- Co₂Ir₂Au (space group Cmcm, no. 63): ML-DFT-r2SCAN hydrostatic bulk modulus 224 GPa
- Si₁₅H₉F₅N₂O (space group P1̄, no. 2): ML-r2SCAN + SOC valence spin splitting 0.00 meV
- LaRh (space group Pnma): ML-DFT-r2SCAN lowest plasmon 10.7 eV
- Ba₂PdO₄ (space group R3, no. 146): ML-r2SCAN+U elastic constant (C11) 132 GPa
- PuMgAuTe₃ (space group P2₁/m, no. 11): ML-r2SCAN+rVV10 Debye temperature 167 K
- SrMnO(BO₃) (space group Pnma, no. 62): ML-r2SCAN+U vibrational free energy (50 K) 85.2 meV/atom
- NbPd₉Sn₂ (space group P4/mmm, no. 123): ML-DFT-r2SCAN reflectance (450 nm) 61.2 %
- Nb₂ReCoSi₂ (space group Pmc2₁, no. 26): ML-DFT-r2SCAN volume 14.0 Å³/atom